Calculated results with some random noise added

1. zinc-blende GaP, Cd_Ga-N_P complex: approximate HSE06 complex binding energy for total charge -1 0.77 eV
2. corundum (Al2O3), Cu interstitial with Mg occupying one Al site as its nearest neighbour: approximate HSE06 (remark: the host may rearrange around Mg_Al–Cu_i(-2); Mg_Al–Cu_i can rearrange into a lower defect; the host may rearrange around Cu_i(-1)) binding energy (positive if they attract) (Fermi level at the conduction band's bottom) 0.08 eV
3. crystalline InGaZnO4, with Ga and Zn ordered in rows, complex of aluminum substituting for gallium and a vacant indium site: approximate HSE06 (remark: Al_Ga–v_In(-2) can rearrange into a lower defect; Al_Ga–v_In can rearrange into a lower defect) fixed-charge binding energy (q = -2) 0.12 eV
4. 4H-SiC, N_C substitutional defect directly beside one N atom in place of a host C atom: approximate HSE06 E_B (neutral) -0.1 eV
5. molybdenite (MoS2) [P63/mmc], niobium atom occupying a molybdenum site paired with a Se_S substitution: approximate HSE06 binding energy (positive if they attract) (between neutral defects) 0.28 eV
6. HfZrO4 [Pc], Ti on Hf's site next to Y on Hf's site, an ordered alloy: approximate HSE06 transition level for -1/-2 relative to the VBM 3.72 eV
7. rhombohedral LaAlO3, complex of a N atom occupying an O site and the Al vacancy: approximate HSE06 (remark: N_O–v_Al(+5) may not be converged; the host may rearrange around N_O–v_Al(+4)) transition level above valence band (+5/+4) 0.51 eV
8. 2H-AlN, Si at a site normally held by Al paired with substitutional Y on the Al site at nearest-neighbour distance: approximate HSE06 binding energy (positive if they attract) (Si_Al(+1) + Y_Al(0) → Si_Al–Y_Al(+1)) 0.2 eV
9. cubic GaAs, In on the Ga sublattice adjacent to Mg substituting for Ga: approximate HSE06 binding energy (positive if they attract) (In_Ga(0) + Mg_Ga(-1) → In_Ga–Mg_Ga(-1)) -0.13 eV
10. monoclinic HfO2, S on O's site: approximate HSE06 (remark: S_O(+8) may not be converged; the host may rearrange around S_O(+6); S_O(+6) may not be converged) +8/+6 level relative to the VBM -0.07 eV
11. hexagonal La2O3, Ge substituting for La in the first coordination shell of one Y atom in place of a host La atom: approximate HSE06 binding energy associated with Ge_La(+1) + Y_La(0) → Ge_La–Y_La(+1) 0.29 eV
12. c-Si, Ga replacing a Si atom next to interstitial Na: approximate HSE06 binding energy (positive if they attract) (Fermi level at the valence band's top) 0.39 eV
13. bixbyite Y2O3, F on O's site next to a vacancy of O: approximate HSE06 (remark: F_O–v_O(-1) has rearranged away from the named sites) energy lowering upon pairing, F_O(-1) + v_O(0) → F_O–v_O(-1) -0.28 eV
14. BAs [F-43m], Sn migration by the interstitial mechanism, zinc-blende, charge +2: approximate r2SCAN (remark: r2SCAN's barrier changed by +1.13 eV from the smaller supercell to the larger, so it may not be converged in the cell's size; In r2SCAN the search met a form with two or more host atoms on other elements' sites, 2.9 eV under the path's top) energy barrier for diffusion (excluding formation) (in all three dimensions) 3.14 eV
15. zinc-blende AlAs, Mg_Al–V_Al pair with charge -4: approximate r2SCAN (remark: The guest and the vacancy have formal charges of one sign, so they may repel, and be kept together only by the definition; In r2SCAN a form with the empty site further from the guest, or the host further rearranged, lies up to 0.3 eV below the lowest compact form; The r2SCAN search in 216 sites also met a path whose top is at only about 1.5 eV) migration barrier (in all three dimensions) 1.64 eV
16. β-Ga2O3, one Zr atom in place of a host Ga atom immediately neighbouring one Al atom in place of a host Ga atom: approximate HSE06 binding energy evaluated at mid-gap 0.05 eV